Machine-learning estimates, not calculations

GaSb-I, Ta_Ga substitution next to a missing Sb atom; estimated HSE06 (remark: shallow levels aren't counted); thermodynamic +1/-1 level above the valence band: 0.29 eV
monoclinic HfO2, Li interstitial and an interstitial Ni atom side by side; ML-estimated HSE06; binding energy (positive if they attract) (Li_i(+1) + Ni_i(-1) → Li_i–Ni_i(0)): 0.55 eV
hafnon, HfSiO4, complex of substitutional lanthanum on the hafnium sublattice and a V_Si vacancy; surrogate HSE06; stabilization energy of the pair in La_Hf(0) + v_Si(0) → La_Hf–v_Si(0): 1.48 eV
SiC, +3 state of Fe in interstitial configuration, 3C; ML-estimated r2SCAN; migration enthalpy: 2.91 eV
monoclinic zirconium dioxide, vanadium diffusing interstitially, q=0; estimated r2SCAN; migration barrier: 2.47 eV
cuprite Cu2O, interstitial Mn, q = +2; ML-r2SCAN; migration enthalpy: 0.41 eV
HfZrO4 (space group Pc), tellurium substituting for oxygen paired with a vacancy on the zirconium site, an ordered alloy; ML-estimated HSE06 (remark: shallow levels aren't counted); energy of the -2/-4 transition above the valence band top: 3.19 eV
bulk hexagonal BN, C at a site normally held by B and a single Mn interstitial on neighbouring sites; surrogate HSE06; energy released by the reaction C_B(-1) + Mn_i(-1) → C_B–Mn_i(-2): 1.89 eV
beta-Ga2O3, Ge_Ga-Re_Ga pair; ML-estimated HSE06; binding energy (positive if they attract) (between neutral defects): 0 eV
BeO (space group P63mc), +1 state of interstitially diffusing Sb, wurtzite; ML-estimated r2SCAN; hopping barrier for long-range diffusion: 1.58 eV
Ge (space group Fd-3m), vacancy-mediated Ag_Ge (V_Ge partner) carrying total charge -1, diamond-cubic; ML-r2SCAN; energy barrier for diffusion (excluding formation): 1.27 eV
InGaZnO4 (space group P2/m), Na interstitial beside a N atom occupying an O site, an ordered alloy; ML-HSE06; E_B (neutral): 1.42 eV
zinc-blende SiGe, interstitial K atom and the O-on-Si substitution side by side, an ordered alloy; estimated HSE06; binding energy when E_F lies at the conduction band's bottom: 1.58 eV
β-Si3N4, nearest-neighbour pair of one Li atom in an interstitial position and the Zn-on-Si substitution; ML-predicted HSE06 (remark: shallow levels aren't counted); transition level below conduction band (+1/0): 5.72 eV
wurtzite GaN, nearest-neighbour pair of a single Ag atom replacing Ga and one Ge atom in place of a host Ga atom; ML-estimated HSE06 (remark: shallow levels aren't counted); 0/-1 thermodynamic level below the CBM: 1.97 eV
C (space group Fd-3m), Zn on C moving with a neighbouring V_C, q = -1, diamond-cubic; surrogate HSE06; migration barrier: 8.23 eV